Calculated results with some random noise added

Calculations on a Ga–B defect pair (Ga(Si)–B(Si)) in silicon (Si) with approximate HSE06 yield an E_CBM - E(0/-1) of 0.75 eV.

Calculations on a Sc–Al defect pair (Sc(Si)–Al(Si)) in 4H-silicon carbide [P6_3mc, no. 186] with approximate HSE06 yield an E_CBM - E(-1/-2) of 1.89 eV.

Calculations on a H–Al defect pair (H(i)–Al(C)) in cubic carbon (C) [Fd-3m, no. 227] with approximate HSE06 yield an E_CBM - E(-1/-2) of 0.91 eV.

Calculations on B on Ga's site in wurtzite GaN [P63mc] with approximate HSE06 yield an E_CBM - E(+1/0) of 3.92 eV.

Calculations on a vacancy–Be defect pair (Va(Ga)–Be(Ga)) in gallium arsenide (GaAs) with approximate HSE06 (remark: Be_Ga–v_Ga can rearrange into a lower defect) yield an E_CBM - E(-3/-4) of -0.13 eV.

Calculations on F on O's site next to Mg on Si's site in alpha-quartz SiO2 [P3221] with approximate HSE06 (remark: the host may rearrange around F_O–Mg_Si(+2); the host may rearrange around F_O–Mg_Si(+1)) yield an E_CBM - E(+2/+1) of 7.27 eV.